Machine-learning estimates, not calculations

θ-Al2O3 (C2/m), Sb on Al's site next to interstitial Cl by estimated HSE → binding energy of the complex (energy cost of separating the pair) for Sb(Al)⁰ + Cl(i)⁰ → (Sb(Al)–Cl(i))⁰ 1 eV
alpha-SnO (P4/nmm, no. 129), hydrogen–phosphorus defect pair (H(i)–P(O)) by ML-HSE → binding energy of the complex (energy cost of separating the pair) for n-type limit, EF = Ec 0.61 eV
zinc-blende SiGe (F-43m, no. 216), hydrogen–nitrogen defect pair (H(i)–N(Si)), atomically ordered alloy by ML-predicted HSE → binding energy of the complex (energy cost of separating the pair) for N(Si)⁺ + H(i)⁻ → (N(Si)–H(i))⁰ 1.86 eV
HfO2 (Pca2_1, no. 29), lutetium–carbon defect pair (Lu(Hf)–C(O)) by ML-estimated HSE → binding energy of the complex (energy cost of separating the pair) for C(O)²⁺ + Lu(Hf)⁻ → (C(O)–Lu(Hf))⁺ 0.6 eV
β-Ga2O3 (C2/m), As on Ga's site next to interstitial O by ML-HSE → binding energy of the complex (energy cost of separating the pair) for EF = Ev + Eg/2 0.11 eV
diamond cubic Si (Fd-3m), interstitial Cr next to interstitial Cr by ML-estimated HSE → binding energy of the complex (energy cost of separating the pair) for Cr(i)⁰ + Cr(i)⁺ → (Cr(i)–Cr(i))⁺ 0.83 eV
wurtzite GaN (P63mc), As on N's site next to P on Ga's site by ML-predicted HSE → binding energy of the complex (energy cost of separating the pair) for As(N)⁰ + P(Ga)²⁺ → (As(N)–P(Ga))²⁺ 0.47 eV
diamond-cubic Ge, sodium–tellurium defect pair (Na(i)–Te(Ge)) by ML-estimated HSE → binding energy of the complex (energy cost of separating the pair) for Te(Ge)²⁺ + Na(i)⁺ → (Te(Ge)–Na(i))³⁺ -0.54 eV
bixbyite In2O3, carbon–strontium defect pair (C(i)–Sr(In)) by ML-estimated HSE → binding energy of the complex (energy cost of separating the pair) for EF = Ev + Eg/2 2.23 eV
wurtzite AlN, niobium–boron defect pair (Nb(Al)–B(Al)) by surrogate HSE → binding energy of the complex (energy cost of separating the pair) for neutral defects 0.41 eV
zinc-blende ZnS (F-43m), Si on Zn's site next to interstitial vanadium (V, which isn't a vacancy) by ML-estimated HSE → binding energy of the complex (energy cost of separating the pair) for Si(Zn)²⁺ + vanadium(i)²⁺ → (Si(Zn)–vanadium(i))⁴⁺ -1.47 eV
4H-SiC (P63mc), S on C's site next to Ti on C's site by surrogate HSE → binding energy of the complex (energy cost of separating the pair) for EF = Ev + Eg/2 0.24 eV
zinc-blende AlAs, fluorine–chlorine defect pair (F(As)–Cl(As)) by estimated HSE → binding energy of the complex (energy cost of separating the pair) for Cl(As)²⁺ + F(As)²⁺ → (Cl(As)–F(As))⁴⁺ -0.84 eV
tungstenite (WS2) (P6_3/mmc, no. 194), zirconium–sodium defect pair (Zr(W)–Na(W)) by ML-predicted HSE → binding energy of the complex (energy cost of separating the pair) for Na(W)⁻ + Zr(W)⁰ + h⁺ → (Na(W)–Zr(W))⁰ 1.06 eV
C (Fd-3m, no. 227), manganese–silicon defect pair (Mn(i)–Si(C)) by surrogate HSE → binding energy of the complex (energy cost of separating the pair) for Si(C)⁰ + Mn(i)²⁺ → (Si(C)–Mn(i))²⁺ 0.4 eV
alpha-quartz SiO2 (P3221), Mg on Si's site next to interstitial C by estimated HSE → binding energy of the complex (energy cost of separating the pair) for Mg(Si)²⁻ + C(i)⁺ → (Mg(Si)–C(i))⁻ 3.24 eV